Estimates, from a fitted model

For each compound: ML-estimated longitudinal sound velocity [km/s]; ML-estimated bulk modulus [GPa]
Ni3TlC = 4.74, 160
Na2KGaAs2 = 3.73, 28.2
Er3NiGaS7 = 4.62, 76
IrI3 = 2.42, 22.8
Ba0.92Ni4Sb7.57Sn4.43 = 4.24, 82
PdCoTi = 5.4, 179
K8Zn15.93Cu2.07Sb28 = 3.40, 37.6
Sc3Si6B2N13 = 10.3, 180
LiCrSe2 = 4.27, 52
C6F6FeN3O2S = 3.41, 11.7
Co2AgSe2 = 3.85, 65
MgPtLa = 3.53, 74
Ba0.42Ni4Sb5.5Ge6.5 = 4.62, 92
OSb (space group Pbca) = 3.52, 38.7
B8Ir8La2Tb3 = 4.63, 188
Na2.85Ag0.15PS4 (space group P-421c) = 4.15, 27.2
LuNi0.98Ru0.02Sb = 4.45, 106
Ce0.93Bi0.07Co1.83As2 = 4.78, 94
Ta4FeO11 = 6.0, 194
Ag2Sm3CaP3S14 = 4.41, 52
MgSb = 4.07, 42.1
LuRu0.99Co0.01Li = 3.75, 76
V4YP3O16 = 7.3, 111
InCu0.77Ag0.23Te2 = 3.44, 40.4
Zn0.7Mg1.3Si0.49Sn0.5Bi0.01 = 5.2, 53
Sn0.94Bi0.06S (space group R3m) = 3.27, 34.5
LuNi0.89Co0.11Sb = 4.46, 106
Rb3H9As11N3 = 2.74, 13.2
CsTbSe4 = 3.11, 33.4
K8Zn16.31Cu1.69Sb28 = 3.40, 37.4
NbNiSb = 5.1, 142